Task: estimate the ML-r²SCAN result for amorphous SiO2/HfO2 with an oxide layer of 75% Ge and 25% Tc (remark: a learned potential made the glass; this method failed a lab check; the HfO2 is largely crystalline).
Answer: threshold-voltage change (ΔV_TH) -0.18 V

Q: What does ML-r2SCAN+rVV10 give for amorphous As21Ge28Se51 (remark: a learned potential made the glass)?
A: The ΔE_f is -0.1 eV/atom.

Q: What does ML-r²SCAN give for NbPd3 on top of 4H-SiC(000-1)?
A: The γ_int is 1.3 J/m2.

Task: estimate the ML-r²SCAN result for tetragonal Al4 C4 Th1 (space group P4/n).
Answer: ε_∞ (r2SCAN) 11

Q: What does ML-r²SCAN give for amorphous Ti41P10Se49 (remark: a learned potential made the glass)?
A: The total dielectric constant (electronic + ionic) is 20.

Task: estimate the ML-r2SCAN+rVV10 result for a-Ti-Hf-O-N (cation ratio Ti:Hf = 91:9, N/(N+O) = 0.4) (remark: a learned potential made the glass).
Answer: density 4.8 g/cm^3

Task: estimate the ML-r2SCAN+rVV10 result for orthorhombic C8H6MgCl2N4 (space group Cmcm).
Answer: electron effective mass m* 4 m_e

Q: What does ML-r2SCAN+rVV10 with HSE06 band edges give for an orthorhombic Bi2GeO5(110)/hexagonal MoTe2(0001) stack?
A: The VBO (Bi2GeO5 relative to MoTe2) is -1.0 eV.